Machine-learning estimates, not calculations

With ML-predicted HSE06, we obtain for interstitial N [+1] in Sc2O3 (bixbyite) a migration energy of 1.7 eV.

With ML-predicted HSE06, we obtain for interstitial vanadium diffusion in monoclinic ZrO2 (+3 charge state) a migration barrier of 2.32 eV.

With ML-HSE06, we obtain for interstitial F in charge state -1 in SrTiO3 [I4/mcm] (tetragonal) a kinetic barrier to long-range diffusion of 0.85 eV.

With surrogate r2SCAN, we obtain for C interstitial in charge state 0 in wurtzite AlN a rate-limiting migration barrier of 1.72 eV.

Calculations on the -3 state of Nb on the La site paired with a La vacancy in hexagonal La2O3 with estimated HSE06 yield a long-range migration barrier of 1.86 eV.

With ML-r2SCAN, we obtain for Se on O moving with a neighbouring V_O with charge +2 in Al2O3 (θ-phase) a migration barrier of 2.59 eV.

With ML-estimated r2SCAN, we obtain for the 0 state of interstitial S in BeO [P63mc] (wurtzite) a rate-limiting migration barrier of 1.47 eV.

With surrogate r2SCAN, we obtain for Fe on Si moving with a neighbouring V_Si [+2] in 4H-SiC a migration barrier of 5.86 eV.

Calculations on the interstitial Mo atom [+3] in rutile TiO2 with ML-predicted HSE06 yield an energy barrier for diffusion (excluding formation) of 1.78 eV.

Calculations on Ta_int [0] in YOF [R-3m] (rhombohedral) with ML-predicted r2SCAN yield a hopping barrier for long-range diffusion of 1.65 eV.

Calculations on C migration by the vacancy mechanism in HfO2 [Pca21] (polar orthorhombic, on O's site, paired with a vacancy of O, charge +2) with ML-predicted r2SCAN yield an energy barrier for diffusion (excluding formation) of 1.62 eV.

With estimated DFT (r2SCAN), we obtain for vanadium migration by the interstitial mechanism in ZrSiO4 [I41/amd] (zircon-type, charge +5) a migration barrier of 0.92 eV.

Calculations on migration of interstitial K in SnO2 [P42/mnm] (rutile, charge +1) with ML-estimated r2SCAN yield a migration energy of 0.42 eV.

With estimated HSE06, we obtain for the +3 state of Br atom at an interstitial site in GeO2 (rutile) a hopping barrier for long-range diffusion of 1.39 eV.

Calculations on Se migration by the vacancy mechanism in Si3N4 [P63/m] (β-phase, on N's site, paired with a vacancy of N, charge +2) with ML-r2SCAN yield a migration barrier of 5.04 eV.

With ML-r2SCAN, we obtain for Mo migration by the interstitial mechanism in ZnO [P63mc] (wurtzite, charge +3) a diffusion barrier of 1.24 eV.

Calculations on the +2 state of the interstitial Pt atom in zinc-blende CdTe with ML-estimated r2SCAN yield an energy barrier for diffusion (excluding formation) of 0.74 eV.

With ML-predicted HSE06, we obtain for interstitial Hf diffusion in Ga2O3 [C2/m] (β-phase, charge +2) an activation energy for migration of 1.97 eV.

With surrogate r2SCAN, we obtain for hafnium hopping via vacancies in GaP [F-43m] (zinc-blende, on Ga's site, paired with a vacancy of Ga, charge -2) a long-range migration barrier of 2.11 eV.

With ML-estimated HSE06, we obtain for mobile interstitial Co, q = +1 in BN [F-43m] (zinc-blende) a long-range migration barrier of 1.35 eV.

Calculations on vacancy-mediated Se_O (V_O partner), q = 0 in Y2O3 (bixbyite) with ML-r2SCAN yield a migration barrier of 2.89 eV.

With ML-predicted r2SCAN, we obtain for vacancy-mediated Fe_Zn (V_Zn partner) carrying total charge -1 in ZnTe (zinc-blende) a hopping barrier for long-range diffusion of 1.26 eV.

Calculations on Ta_Al bound to a nearest-neighbour Al vacancy in the -2 charge state in AlAs [F-43m] (zinc-blende) with surrogate r2SCAN yield a long-range migration barrier of 2.12 eV.

With ML-estimated r2SCAN, we obtain for Ni_Si with a neighbouring V_Si in the +1 charge state in Si (diamond-cubic) a migration enthalpy of 1.19 eV.

With estimated r2SCAN, we obtain for the C_N-V_N pair in charge state +2 in orthorhombic Si2N2O a migration barrier of 4 eV.

Calculations on aluminum migration by the interstitial mechanism in InP [F-43m] (zinc-blende, charge +1) with ML-estimated r2SCAN yield a kinetic barrier to long-range diffusion of 1.2 eV.